formula & symmetry & functional & remark & highest zone-center phonon frequency [cm⁻¹] \\
\hline
Sr$_{5}$Ru$_{3}$O$_{15}$F & P6$_{3}$cm, No. 185 & ML-DFT-r2SCAN & without LO-TO splitting & 906 \\
IrTaO$_{4}$ & I4$_{1}$md, No. 109 & ML-DFT-r2SCAN & without LO-TO splitting & 843 \\
K$_{2}$CoNi$_{5}$Mo$_{3}$O$_{16}$ & P2$_{1}$/c, No. 14 & ML-r²SCAN+U+rVV10 & without LO-TO splitting & 907 \\
Pr$_{6}$MoO$_{12}$ & R$\bar{3}$, No. 148 & ML-DFT-r2SCAN & without LO-TO splitting & 735 \\
HfGeF$_{8}$ & I$\bar{4}$3m, No. 217 & ML-r²SCAN+rVV10 & without LO-TO splitting & 739 \\
Mn$_{4}$Al$_{7}$CrO$_{16}$ & P4$_{1}$22, No. 91 & ML-PBEsol+U & without LO-TO splitting & 780 \\
Ta$_{3}$GeC & Pm$\bar{3}$m, No. 221 & ML-DFT-r2SCAN & without LO-TO splitting & 620 \\
LaHf & P6$_{3}$/mmc, No. 194 & ML-DFT-r2SCAN & without LO-TO splitting & 127 \\
B2O3 & P3121 & ML-DFT-r2SCAN & without LO-TO splitting & 1492 \\
Ca$_{3}$Mg$_{2}$Mn(CO$_{3}$)$_{6}$ & P$\bar{1}$, No. 2 & ML-r²SCAN+U & without LO-TO splitting & 1526 \\
YMgTmSe4 & Imma & ML-r²SCAN+rVV10 & without LO-TO splitting & 264 \\
CaIn$_{2}$Se$_{4}$ & Fddd, No. 70 & ML-r²SCANh & without LO-TO splitting & 254 \\
CaP$_{2}$S$_{4}$ & P1, No. 1 & ML-r²SCAN+rVV10 & without LO-TO splitting & 550 \\
Mg$_{6}$MnO$_{8}$ & Ibca, No. 73 & ML-r²SCAN+U & without LO-TO splitting & 637 \\
SeCrO$_{4}$ & Cc, No. 9 & ML-DFT-r2SCAN & without LO-TO splitting & 853 \\
Ti$_{5}$Re$_{2}$O$_{14}$ & P2$_{1}$/c, No. 14 & ML-DFT-r2SCAN & without LO-TO splitting & 816 \\